Estimates, from a fitted model

For each compound: ML-estimated bandgap [eV]; ML-estimated Debye temperature [kelvin]
Nd$_3$VO$_7$ is 2.57 400
Cs$_2$ReI$_6$ is 1.54 96
FeBr$_{2.7}$Cl$_{0.3}$ is 1.93 150
KNbS6W is 1.71 190
Hg4.9Zn0.1In2Te8 is 0.49 140
K$_{12}$Mg$_3$FeMo$_3$O$_{16}$ is 1.68 330
K1.95Rb0.05PdBr4 is 1.75 150
Ge0.56Sn0.44S is 1.37 240
K$_6$Co$_{1.4}$Cu$_{0.6}$O$_5$ [P4$_2$/mnm] is 1.40 260
Mg$_{0.95}$Ni$_{0.05}$Ta$_2$O$_6$ is 4.20 520
Sn$_{0.5}$Ge$_{0.5}$Se is 0.95 200
Sr$_2$F$_{0.04}$Cl$_{1.96}$O is 5.53 270
FeAg$_{0.25}$Na$_{0.75}$Se$_2$ is 0.76 180
Mn$_{0.49}$Zn$_{0.51}$SiN$_2$ is 3.79 690
Nd$_4$CdTe$_7$ is 1.02 200
Ce$_2$Hf$_2$O$_7$ is 3.06 430